Sr2ScDyO6 (space group Pcca) by ML-r2SCAN+U -> formation energy -3.25 eV per atom
a-Al0.6Hf0.4O1.4 on ML WS2 by ML-r2SCAN with hybrid band edges (remark: a learned potential made the glass; this method failed a lab check) -> conduction-edge offset (insulator relative to the semiconductor) 2.02 eV
Li2O(111) covered by Cu(111) by ML-r2SCAN+rVV10 (remark: this method failed a lab check) -> work per unit area to separate the interface into two free surfaces 0.59 J/m^2
glassy CoFeB (atomic ratio Co:Fe:B = 45:30:25) by ML-r²SCAN (remark: a learned potential made the glass; the modulus is about 15% above a fully relaxed glass's) -> E 191 GPa
Co3Fe/a-Al2O3 stack by ML-r²SCAN (remark: a learned potential made the glass) -> work of adhesion Wad for rigid separation 1.74 J/m^2
KTlRe2O8 (space group P21) by ML-r2SCAN+U -> me* 6.2 m_e
Bi2TeS2(10-10) surface (space group P321) by ML-r²SCAN -> IP 5.51 eV
Cu3Pt7B2(10-14) surface (space group R-3m) by ML-r²SCAN -> work function 5.22 eV
AlB26P27 (space group C2) by ML-r²SCAN -> estimated bandgap energy 1.31 eV
Li5TaO5 (space group Pnc2) by ML-r²SCAN -> total (electronic + ionic) dielectric constant 11.2
GaSb/In0.8125Ga0.1875As0.6875Sb0.3125 on GaSb(001) by ML-HSE06+SOC (remark: this method failed a lab check) -> conduction band offset (second layer relative to the first layer) -0.77 eV
In0.9375Al0.0625As0.125P0.875/MgSe on InP(110) by ML-HSE06+SOC (remark: this method failed a lab check) -> valence band offset (first layer relative to the second layer) 1.49 eV
CaNi3Se4 (space group R-3m) by ML-HSE06+SOC -> hole effective mass 0.75 m_e
a-Hf0.6Ba0.4O1.6 on GaN by ML-r2SCAN with hybrid band edges (remark: a learned potential made the glass; this method failed a lab check) -> conduction-edge offset (insulator relative to the semiconductor) 1.87 eV
Fm-3m Al(111) on Fdd2 Sr3P4(110) by ML-r2SCAN+rVV10 with HSE06 band edges (remark: this method failed a lab check) -> Ec − EF at the interface 0.53 eV
Ni3Se(001) surface (space group I4/mmm) by ML-r²SCAN -> work function 4.49 eV
Fm-3m Mg2Si(110) on Pnma SrHfO3(010) by ML-r2SCAN+rVV10 with HSE06 band edges -> valence band offset (film relative to the substrate) 4.35 eV
InMo3O6 (space group P6322) by ML-r²SCAN -> shear modulus μ 29.6 GPa
Hf8AlSiBi2C4 (space group R3m) by ML-r²SCAN -> ħω_p 4.13 eV
Zr15GeAs9Se2 (space group P21/m) by ML-r²SCAN -> intrinsic resistivity at 300 K 90 μΩ-cm
ferrous selenide(001) surface (space group P4/nmm), from the bulk band edges by ML-HSE -> IP 5.47 eV
zirconium (space group P63/mmc), dilute La solute by ML-r²SCAN -> ΔH_sol (elemental solute reference) 0.73 eV
Ba3Al2Si3 (space group P-62m) by ML-r²SCAN -> intrinsic resistivity at 300 K 113 μΩ-cm
Cs6Ba2Hg3Se4S5 (space group Fm-3m) by ML-r2SCAN+rVV10 -> formation energy -1.26 eV per atom